A fitted model's guesses for real and hypothetical materials (not simulated directly).

At the ML-r2SCAN+rVV10 level, non-crystalline Zr₃₂Te₅₃S₁₅ (remark: a learned potential made the glass) shows a Young's modulus of 33.0 GPa.